Values estimated by a neural network for possibly hypothetical materials (not first-principles results).

[ML-r²SCAN] Ba3Ni4Si2 (Im-3): position of the lowest plasmon resonance = 11 eV
[ML-r²SCAN] LaY2Ge6Pt6 (I4/mmm): position of the lowest plasmon resonance = 15 eV
[ML-r²SCAN] Sc6PdAu5 (Cmmm): position of the lowest plasmon resonance = 12 eV
[ML-r²SCAN] BaPtZnGe2 (I-4m2): position of the lowest plasmon resonance = 13 eV
[ML-r²SCAN] Sn3Sc18Zr2Te26 (P-6m2): position of the lowest plasmon resonance = 17 eV
[ML-r²SCAN] SnPdAl2 (P4/mmm): position of the lowest plasmon resonance = 15 eV
[ML-r²SCAN] Al2In3La3 (Cmcm): position of the lowest plasmon resonance = 12 eV
[ML-r²SCAN] HfTi7P8 (Fm-3m): position of the lowest plasmon resonance = 20 eV
[ML-r²SCAN] Ga2RhCo2Ag (Imma): position of the lowest plasmon resonance = 16 eV
[ML-r²SCAN] Ba2NiPt3Sn4 (P-4m2): position of the lowest plasmon resonance = 12 eV
[ML-r²SCAN] W3YP4 (Pmm2): position of the lowest plasmon resonance = 21 eV
[ML-r²SCAN] AlMnV (I4mm): position of the lowest plasmon resonance = 17 eV
[ML-r²SCAN] Ir2Co10Zn3Sc9Sr9 (Cmcm): position of the lowest plasmon resonance = 10 eV
[ML-r²SCAN] Zr2WAl (P4/mmm): position of the lowest plasmon resonance = 18 eV
[ML-r²SCAN] TaAgAu (P4/nmm): position of the lowest plasmon resonance = 12 eV
[ML-r²SCAN] AgCuNiBa (R3m): position of the lowest plasmon resonance = 7 eV